Cs8K8Ca4Hg3Bi10 (P21), at 300 K; ML-r2SCAN+rVV10; heat-capacity-weighted anharmonic linewidth-to-frequency ratio in percent: 5.4
trigonal PtI<sub>2</sub> (P-3m1), T/K = 300; ML-r2SCAN+rVV10; heat-capacity-weighted anharmonic linewidth-to-frequency ratio in percent: 1.3
Gd2PdO4 (Pbca), at 300 K; ML-r²SCAN; heat-capacity-weighted anharmonic linewidth-to-frequency ratio in percent: 2.1
rhombohedral Li<sub>2</sub>GeIrO<sub>6</sub> (R3), T/K = 300; ML-r²SCAN; heat-capacity-weighted anharmonic linewidth-to-frequency ratio in percent: 2.2
triclinic C<sub>7</sub>H<sub>13</sub>N<sub>3</sub> (P-1), T/K = 300; ML-r2SCAN+rVV10; heat-capacity-weighted anharmonic linewidth-to-frequency ratio in percent: 5.9
triclinic AsSb (P-1), T/K = 300; ML-r2SCAN+rVV10; heat-capacity-weighted anharmonic linewidth-to-frequency ratio in percent: 1.1
monoclinic TiCa<sub>2</sub>O<sub>4</sub> (P2<sub>1</sub>/c), T/K = 300; ML-r²SCAN; heat-capacity-weighted anharmonic linewidth-to-frequency ratio in percent: 3.3
CaSr3O4 (Cmmm), at 300 K; ML-r²SCAN; heat-capacity-weighted anharmonic linewidth-to-frequency ratio in percent: 3.5
trigonal GaZnSrF<sub>6</sub> (P312), T/K = 300; ML-r2SCAN+U; heat-capacity-weighted anharmonic linewidth-to-frequency ratio in percent: 5.9
monoclinic MgCaSr<sub>4</sub>H<sub>12</sub> (C2/m), T/K = 300; ML-r²SCAN; heat-capacity-weighted anharmonic linewidth-to-frequency ratio in percent: 3.3
orthorhombic KSm2AgSe4 (Cmcm, No. 63), at a temperature of 300 K; ML-r2SCAN+rVV10; heat-capacity-weighted anharmonic linewidth-to-frequency ratio in percent: 2.9
tetragonal MgBO<sub>2</sub> (I-42d), T/K = 300; ML-r²SCAN; heat-capacity-weighted anharmonic linewidth-to-frequency ratio in percent: 1.7
tetragonal Cu<sub>2</sub>Ta<sub>3</sub>Li<sub>2</sub>K<sub>5</sub>Se<sub>12</sub> (I4/mmm), T/K = 300; ML-r2SCAN+rVV10; heat-capacity-weighted anharmonic linewidth-to-frequency ratio in percent: 5.6
SnGeSeS (R3m), at 300 K; ML-r²SCAN; heat-capacity-weighted anharmonic linewidth-to-frequency ratio in percent: 2.5
rhombohedral TaK<sub>3</sub>TeSe<sub>3</sub> (R3m), T/K = 300; ML-r²SCAN; heat-capacity-weighted anharmonic linewidth-to-frequency ratio in percent: 7.1
monoclinic BiInBa<sub>2</sub>Te (P2<sub>1</sub>/m), T/K = 300; ML-r2SCAN+rVV10; heat-capacity-weighted anharmonic linewidth-to-frequency ratio in percent: 2.2
Cs2RbGa9 (I-4m2), at 300 K; ML-r²SCAN; heat-capacity-weighted anharmonic linewidth-to-frequency ratio in percent: 2.3
monoclinic MoMgCa<sub>2</sub>O<sub>6</sub> (P2<sub>1</sub>/c), T/K = 300; ML-r²SCAN; heat-capacity-weighted anharmonic linewidth-to-frequency ratio in percent: 2.4
orthorhombic Np<sub>2</sub>CaSrO<sub>7</sub> (Fdd2), T/K = 300; ML-r²SCAN; heat-capacity-weighted anharmonic linewidth-to-frequency ratio in percent: 3.8
orthorhombic Bi<sub>4</sub>NiGa<sub>4</sub>Ba<sub>7</sub>O<sub>20</sub> (Cmc2<sub>1</sub>), T/K = 300; ML-r2SCAN+rVV10; heat-capacity-weighted anharmonic linewidth-to-frequency ratio in percent: 4.6
Be10Al3P5N18 (Pm), at 300 K; ML-r2SCAN+rVV10; heat-capacity-weighted anharmonic linewidth-to-frequency ratio in percent: 0.2
MnTeS (P213), at 300 K; ML-r²SCAN; heat-capacity-weighted anharmonic linewidth-to-frequency ratio in percent: 2.5
Sr3CrN4 (Pmn21), at 300 K; ML-r²SCAN; heat-capacity-weighted anharmonic linewidth-to-frequency ratio in percent: 2.3
tetragonal TiCu<sub>4</sub>Se<sub>4</sub> (I-42m), T/K = 300; ML-r²SCAN; heat-capacity-weighted anharmonic linewidth-to-frequency ratio in percent: 3.1
rhombohedral TmKSe<sub>2</sub> (R-3m), T/K = 300; ML-r2SCAN+rVV10; heat-capacity-weighted anharmonic linewidth-to-frequency ratio in percent: 1.2
orthorhombic Mg<sub>3</sub>Na<sub>2</sub>SeS<sub>4</sub> (Ccce), T/K = 300; ML-r2SCAN+rVV10; heat-capacity-weighted anharmonic linewidth-to-frequency ratio in percent: 3.9
Sr6HoSc(AlO3)6 (R-3), at 300 K; ML-r²SCAN; heat-capacity-weighted anharmonic linewidth-to-frequency ratio in percent: 3.2
orthorhombic Nb<sub>2</sub>HgO<sub>6</sub> (Pbcn), T/K = 300; ML-r²SCAN; heat-capacity-weighted anharmonic linewidth-to-frequency ratio in percent: 2.8
trigonal Al<sub>2</sub>Y<sub>6</sub>SiSe<sub>14</sub> (P3), T/K = 300; ML-r²SCAN; heat-capacity-weighted anharmonic linewidth-to-frequency ratio in percent: 2.2
rhombohedral BiAcO<sub>3</sub> (R3c), T/K = 300; ML-r²SCAN; heat-capacity-weighted anharmonic linewidth-to-frequency ratio in percent: 4.9
rhombohedral ErKTe<sub>2</sub> (R-3m), T/K = 300; ML-r2SCAN+rVV10; heat-capacity-weighted anharmonic linewidth-to-frequency ratio in percent: 1.3
monoclinic GaInZnSe<sub>2</sub>S<sub>2</sub> (C2), T/K = 300; ML-r²SCAN; heat-capacity-weighted anharmonic linewidth-to-frequency ratio in percent: 1.1